# Estimates from a network trained on simulations for known or invented materials

Cr(110) on Sc2Si2O7(111) (thortveitite structure); ML-r2SCAN+rVV10 with HSE06 band edges; electron barrier: 1.83 eV
HfO2(−111) (baddeleyite type)/Pd(001) interface; ML-r2SCAN+rVV10 with HSE06 band edges; electron barrier: 2.56 eV
In2O3(0001) (corundum type)/Be(0001) interface; ML-r2SCAN+rVV10 with HSE06 band edges; electron barrier: -0.33 eV
andalusite-structured Al2SiO5(101)/Pb(111) interface; ML-r2SCAN+rVV10 with HSE06 band edges; electron barrier: 2.49 eV
rutile-structured SnO2(110)/Ga(010) interface; ML-r2SCAN+rVV10 with HSE06 band edges; electron barrier: -0.38 eV
fluorite-structured SrF2(110)/CuZn(110) interface; ML-r2SCAN+rVV10 with HSE06 band edges; electron barrier: 3.88 eV
wolframite-structured InTaO4(−111)/Re(0001) interface; ML-r2SCAN+rVV10 with HSE06 band edges; electron barrier: 1.92 eV
wurtzite-structured BeO(10−10)/Ni(111) interface; ML-r2SCAN+rVV10 with HSE06 band edges; electron barrier: 5.39 eV